Values estimated by a neural network for materials that may not exist (not first-principles results):

[ML-r²SCAN+rVV10] 69SiO₂-17P₂O₅-14SrO glass (mol%) (remark: a learned potential made the glass): dens. = 2.58 g/cm3
[ML-r2SCAN meta-GGA] Al₇₅C₁₄P₁₁ glass (remark: a learned potential made the glass): dens. = 3.20 g/cm3
[ML-r²SCAN+rVV10] 88.3ZrO₂-11.7Ta₂O₅ glass (mol%) (remark: a learned potential made the glass): dens. = 6.16 g/cm3
[ML-r²SCAN+rVV10] 44Ta₂O₅-39.4Nb₂O₅-16.5SiO₂ glass (mol%) (remark: a learned potential made the glass): dens. = 5.51 g/cm3